Rough figures, taken from calculations and perturbed at random.

If approximate r2SCAN+rVV10 with HSE06 band edges is used for 1L-WSTe/1L-WSSe (remark: this method failed a lab check: barrier for holes), the resulting hole barrier from the lower sheet into the upper is -0.56 eV.
For the upper bound on the migration barrier (in all three dimensions) for interstitial C diffusion in β-gallium oxide (No. 12, q=0), the approximate r2SCAN value is about 3.04 eV.
In this work, the conduction offset (film less substrate) for Fddd RuAl2(001) on Fm-3m PbS(110) at the approximate r2SCAN+rVV10 with HSE06 band edges level is 0.7 eV.
System: the H_i–Ge_Al pair in alpha-alumina; functional: approximate PBE0; binding energy (positive if they attract) (Ge_Al(0) + H_i(-1) → Ge_Al–H_i(-1)): about 1.04 eV.
The electron barrier for Fe on 6H-SiC(000-1) (remark: this method failed its lab check), according to approximate r2SCAN with HSE06 band edges, is about 0.6 eV.
Based on approximate HSE06+SOC, the hole barrier from the first layer into the second for the CdMgSe (Cd fraction 0.875)–InAs heterointerface, pseudomorphic on InAs(110) is estimated at about -0.94 eV.
Q: What is the approximate r2SCAN upper bound on the migration barrier (in all three dimensions) for Si migration by the vacancy mechanism in Al2O3 (R-3c, corundum, on Al's site, paired with a vacancy of Al, charge -2)? A: 2.18 eV.
For the transition level below conduction band (-2/-3) of the V_W–V_Se pair in 2H-tungsten diselenide (remark: v_Se–v_W(-3) may not be converged; the host may rearrange around v_Se–v_W(-2)), approximate HSE06 yields 0.3 eV.
Note on Zr migration by the interstitial mechanism in MoS2 (P63/mmc, bulk 2H, charge 0) (remark: In r2SCAN a form with the displaced host atom further from the guest, or the host further rearranged, lies up to 0.3 eV below the lowest compact form): migration barrier (within the (0 0 1) plane) with approximate HSE06 is 1.5 eV.
In the case of Sn in place of Ga or In at the interface of In0.5Ga0.5P on GaAs(001) (0.78×10¹⁴ per cm²), the segregation energy (from the interior of In0.5Ga0.5P) from approximate r2SCAN is about -0.20 eV.
Turning to 1L-MoTeSe/1L-PtTeSe, the approximate r2SCAN+rVV10 with HSE06 band edges electron barrier from the lower sheet into the upper amounts to about 0.14 eV.
The table lists the approximate HSE06 metastable transition level below conduction band (0/-1) for the V_As–Cu_Ga pair in zinc-blende gallium arsenide (No. 216) as about 0.8 eV.
